# Output of a DFT surrogate for real and hypothetical materials

amorphous Al<sub>0.5</sub>Ca<sub>0.5</sub>O<sub>0.76</sub>N<sub>0.33</sub> on top of GaN by ML-r2SCAN with hybrid band edges (remark: a learned potential made the glass; this method failed a lab check) => conduction band offset (CBO, barrier for electrons) 1.25 eV
amorphous Ta0.9Sm0.1O2.4 on GaN by ML-r2SCAN with hybrid band edges (remark: a learned potential made the glass; this method failed a lab check; 4f levels left out) => conduction band offset (CBO, barrier for electrons) 1.34 eV